Machine-learning estimates for possibly hypothetical materials (not first-principles results).

ML-r²SCAN run on Ga₅Y₃Si (space group No. 189) finished: plasma frequency = 3.5 eV
an ML model of the study of adsorption in HSE06+D4 (starting from r2SCAN's structures) run on Co₁₂Zn₂Mg₄Hf₁₀Y₅(100) surface (space group No. 81) finished: adsorption energy of O by HSE06+D4 = -3.1 eV